Approximate values: calculated results with some random noise added.

The approximate hybrid DFT (HSE06) binding energy (positive if they attract) (between neutral defects) for the (V_As–Se_As) defect complex in zinc-blende gallium arsenide (F-43m, no. 216) (remark: the host may rearrange around Se_As–v_As(0); Se_As–v_As can rearrange into a lower defect; v_As can rearrange into a lower defect) is 0.79 eV.
[approximate hybrid DFT (HSE06)] The binding energy (positive if they attract) (between neutral defects) for S on Si's site next to Sb on Si's site in diamond cubic Si (Fd-3m) is about 0.8 eV.
Q: What is the approximate hybrid DFT (HSE06) binding energy (positive if they attract) (between neutral defects) for the (Sn_Ge–As_Si) defect complex in zinc-blende Si0.5Ge0.5 (ordered mixed crystal) (remark: As_Si–Sn_Ge(+1) can rearrange into a lower defect; Sn_Ge(0) can rearrange into a lower defect)? A: about 0.1 eV.
For the binding energy (positive if they attract) (between neutral defects) of P on Si's site next to P on Si's site in HfSiO4 (I41/amd), approximate hybrid DFT (HSE06) yields 2.19 eV.
In the approximate hybrid DFT (HSE06) description of the (La_Zr–Ca_Zr) defect complex in monoclinic zirconia (remark: the host may rearrange around Ca_Zr–La_Zr(0); the host may rearrange around Ca_Zr(0)), the binding energy (positive if they attract) (between neutral defects) is about 0.47 eV.
Here the binding energy (positive if they attract) (between neutral defects) for the (N_O–C_O) defect complex in alpha-alumina is given by approximate hybrid DFT (HSE06) as 2.0 eV.
Going by approximate hybrid DFT (HSE06), the binding energy (positive if they attract) (between neutral defects) for the (Sn_Si–C_O) defect complex in α-quartz silica should be about 0.43 eV.
The approximate hybrid DFT (HSE06) functional places the binding energy (positive if they attract) (between neutral defects) for the (V_O–Si_Ga) defect complex in IGZO (P2/m, no. 10, ordered mixed crystal) at about -0.6 eV.
For Al on Si's site next to Pt on Si's site in diamond cubic Si (Fd-3m), the binding energy (positive if they attract) (between neutral defects) expected from approximate hybrid DFT (HSE06) is about 2.0 eV.
For the binding energy (positive if they attract) (between neutral defects) for the (P_Si–Be_Si) defect complex in 4H-silicon carbide, the approximate hybrid DFT (HSE06) value is about 3.31 eV.
In the approximate hybrid DFT (HSE06) description of the (H_i–V_B) defect complex in cubic boron nitride, the binding energy (positive if they attract) (between neutral defects) is about 6.6 eV.
Entry for the (V_O–Y_Al) defect complex in α-alumina (R-3c, no. 167): approximate hybrid DFT (HSE06) binding energy (positive if they attract) (between neutral defects) = 1.05 eV.
With the approximate hybrid DFT (HSE06) functional, the binding energy (positive if they attract) (between neutral defects) for the (V_Ge–P_Ge) defect complex in diamond-cubic germanium (Fd-3m, no. 227) works out to 1.64 eV.
The approximate hybrid DFT (HSE06) number for the binding energy (positive if they attract) (between neutral defects) of C on N's site next to Zr on Al's site in wurtzite AlN (P63mc) is about 4.44 eV.
Applied to O on S's site next to Re on W's site in 2H-WS2 (P63/mmc) (remark: the donor level of Re_W is probably too deep), approximate hybrid DFT (HSE06) gives the binding energy (positive if they attract) (between neutral defects) as -0.16 eV.
For the (Se_As–Ga_As) defect complex in zinc-blende gallium arsenide (F-43m, no. 216), the binding energy (positive if they attract) (between neutral defects) expected from approximate hybrid DFT (HSE06) is 1.23 eV.
